According to ML-r²SCAN, Tm2Sc7CrTeO18 (R32) has an incompressibility of 174 GPa.
At the ML-r²SCAN level, Na2Sr3NiBi2O12 (No. 2) shows an incompressibility of 80 GPa.
According to ML-r²SCAN, Zr3B4Bi2 (No. 164) has an incompressibility of 66 GPa.
At the ML-r²SCAN level, Ag2InBS4 (No. 2) shows an incompressibility of 61 GPa.